ML estimates for known or invented materials:

Task: estimate the ML-r2SCAN meta-GGA result for Rb$_{3}$In$_{9}$Hg$_{2}$WO$_{20}$ (P-1, No. 2).
Answer: m$_{e}$* 0.37 m_0

Task: estimate the ML-HSE06 hybrid DFT result for CrAtBr$_{2}$ (C2/m, No. 12).
Answer: predicted energy gap 1.78 eV